Output of a DFT surrogate (not calculations):

Fe₁₀Hg₃O₂₁Ta₂ [Pm] | ML-HSE06 | estimated energy band gap 0.94 eV
BaHfN₂ (001) [P4/nmm] deposited on TiN (100) [Fm3̄m] | ML-r2SCAN+rVV10 (remark: this method failed a lab check) | work of separation per unit area 0.85 J/m²